Estimates from a network trained on simulations

[ML-r²SCAN] LaPN2 (space group C2/c, monoclinic): electronic permittivity = 5.82
[ML-HSE] AgIn4GaSe8 (space group P-42m): electronic permittivity = 6.71
[ML-r2SCAN+U and HSE06] Sr4Cu3NiSnO10 (space group P-1, triclinic): electronic permittivity = 4.28
[ML-HSE] Sr3ZnTa2O9 (space group P-3m1, trigonal): electronic permittivity = 4.02
[ML-r2SCAN+U and HSE06] ZnFeIF3 (space group P21/c): electronic permittivity = 3.02
[ML-HSE] SrCrPtO6 (space group P-31c, trigonal): electronic permittivity = 7.56
[ML-HSE] BaCu2S2 (space group Pnma, orthorhombic): electronic permittivity = 7.00
[ML-r²SCAN] AgIn4YSe8 (space group P-42m, tetragonal): electronic permittivity by r2SCAN = 6.87
[ML-r²SCAN] Cs2MgSiSe4 (space group C2, monoclinic): electronic permittivity by r2SCAN = 3.81
[ML-r2SCAN and r2SCAN+rVV10] Si2H6S (space group Pbcn, orthorhombic): electronic permittivity = 2.90
[ML-r2SCAN+U and HSE06] MgSnF6 (space group P-1, triclinic): electronic permittivity = 1.99
[ML-r²SCAN] Ag3VS4 (space group P-43m, cubic): electronic permittivity by r2SCAN = 5.31
[ML-HSE] U3Te2MoO18 (space group I4/m, tetragonal): electronic permittivity = 4.21
[ML-r2SCAN+U and HSE06] SrMgFeF6 (space group C2/c, monoclinic): electronic permittivity = 2.04
[ML-HSE] SrCl2 (space group P42/mnm, tetragonal): electronic permittivity = 2.46
[ML-HSE] Sr3Gd4O9 (space group R32, rhombohedral): electronic permittivity = 3.60
[ML-r²SCAN] MgSnO3 (space group P-31c, trigonal): electronic permittivity = 3.60
[ML-r2SCAN+U and HSE06] AgFeGe2O6 (space group P6322): electronic permittivity = 3.74
[ML-HSE] potassium β-alumina (KAl11O17): electronic permittivity = 2.77
[ML-HSE] CsRb2La2YZn3Se9 (space group P3, trigonal): electronic permittivity = 5.03
[ML-r²SCAN] MgGa2C2 (space group Cc, monoclinic): electronic permittivity by r2SCAN = 8.6
[ML-HSE] BaSrTe3RhO11 (space group Ama2): electronic permittivity = 4.31
[ML-HSE06, on the structure from r2SCANh] SrTiN2 (space group R-3m): electronic permittivity in HSE06 = 9.3
[ML-r²SCAN] CsSbF6 (space group Cmmm, orthorhombic): electronic permittivity by r2SCAN = 1.96